Estimates for ideal, clean interfaces

At the ML-r2SCAN+rVV10 level, a Pb(100)/Nb2B3(010) stack shows a W_sep of 2.4 J/m². According to ML-r2SCAN+rVV10, a Mo3B2(100)/ZrTe(11-20) stack has a W_sep of 3.1 J/m². According to ML-r2SCAN+rVV10, an Ir3Ge7(110)/TaGe2(10-10) stack has a W_sep of 2.7 J/m². At the ML-r2SCAN+rVV10 level, a Cd(10-10)/YB2(11-20) stack shows a W_sep of 2 J/m². At the ML-r2SCAN+rVV10 level, a W5Si3(101)/CdP2(010) stack (remark: this method failed a lab check: work of separation) shows a W_sep of 1.8 J/m². According to ML-r2SCAN+rVV10, a WC(10-10)/AlTaO4(010) stack (remark: this method failed a lab check: work of separation) has a W_sep of 1.4 J/m². At the ML-r2SCAN+rVV10 level, a Ni3Si(100)/Na2PtO2(010) stack (remark: this method failed a lab check: work of separation) shows a W_sep of 1.6 J/m². According to ML-r2SCAN+rVV10, Fd-3m LaNi2(111) on Pm-3m AuZn(111) has a W_sep of 2.5 J/m². At the ML-r2SCAN+rVV10 level, C2/c LaNbO4(110) on P-3m1 La2O3(0001) shows a W_sep of 1.1 J/m². According to ML-r2SCAN+rVV10, a VB(001)/LaRh(111) stack has a W_sep of 3.3 J/m². According to ML-r2SCAN+rVV10, a Sn(110)/ZnSe(100) stack (remark: this method failed a lab check: work of separation) has a W_sep of 0.8 J/m². According to ML-r2SCAN+rVV10, a Pd13Te3(100)/ThSe(100) stack has a W_sep of 2.8 J/m². At the ML-r2SCAN+rVV10 level, a CsS(010)/Ba5Ta4O15(0001) stack shows a W_sep of 0.3 J/m². According to ML-r2SCAN+rVV10, a Sn(110)/MoP(10-11) stack has a W_sep of 2.6 J/m². At the ML-r2SCAN+rVV10 level, an IrO2(100)/SnF4(001) stack (remark: this method failed a lab check: work of separation) shows a W_sep of 0.9 J/m². At the ML-r2SCAN+rVV10 level, I4/mcm Mo2B(001) on Cmcm YSi(111) shows a W_sep of 3.5 J/m². At the ML-r2SCAN+rVV10 level, a Zr3AlN(010)/MgPd(100) stack shows a W_sep of 4.2 J/m². At the ML-r2SCAN+rVV10 level, a Mg(10-11)/TiSe(10-10) stack shows a W_sep of 1 J/m². According to ML-r2SCAN+rVV10, an Al(111)/HfSi(001) stack has a W_sep of 2.2 J/m². At the ML-r2SCAN+rVV10 level, a Zr5Te4(100)/Cr3C(011) stack shows a W_sep of 2.1 J/m². According to ML-r2SCAN+rVV10, a Fe(111)/YGa2(11-20) stack has a W_sep of 3.5 J/m². At the ML-r2SCAN+rVV10 level, a Ta4AlC3(0001)/BaS3(101) stack (remark: this method failed a lab check: work of separation) shows a W_sep of 2.3 J/m². At the ML-r2SCAN+rVV10 level, P63/mmc Ti2GaC(0001) on Fm-3m Mg2Si(111) (remark: this method failed a lab check: work of separation) shows a W_sep of 2.3 J/m². According to ML-r2SCAN+rVV10, a LaSe(100)/Fe3O4(100) stack has a W_sep of 2 J/m². According to ML-r2SCAN+rVV10, Fe(110) on NaTaO3(120) (orthorhombic perovskite structure) (remark: this method failed a lab check: a work of adhesion's change between two substrates) has a W_sep of 1.1 J/m². At the ML-r2SCAN+rVV10 level, an Al(111)/LiC(101) stack (remark: this method failed a lab check: work of separation) shows a W_sep of 0.4 J/m². According to ML-r2SCAN+rVV10, a V5Si3(100)/BaZrN2(001) stack (remark: this method failed a lab check: work of separation) has a W_sep of 1.8 J/m². According to ML-r2SCAN+rVV10, W5Si3(101) with an Y(0001) overlayer (remark: this method has passed no lab check, and failed one on pairs that react) has a W_sep of 3.5 J/m². According to ML-r2SCAN+rVV10, a Ti(0001)/PtGe2(010) stack has a W_sep of 3.6 J/m². At the ML-r2SCAN+rVV10 level, a VP(10-10)/CaMg2Sb2(10-11) stack (remark: this method failed a lab check: work of separation) shows a W_sep of 0.7 J/m². At the ML-r2SCAN+rVV10 level, a Zr3Te(101)/SrGa4(101) stack shows a W_sep of 2.6 J/m². According to ML-r2SCAN+rVV10, a PdTe(0001)/GaAs(111)A stack (remark: this method failed a lab check: work of separation) has a W_sep of 1.6 J/m².